A fitted model's guesses (not first-principles results)

amorphous SiO2/HfO2 with a mixed-oxide dipole layer (50% Ba, 50% W) by ML-DFT-r2SCAN (remark: a learned potential made the glass; this method failed a lab check; the HfO2 is largely crystalline) => threshold voltage shift ΔV_th -0.82 V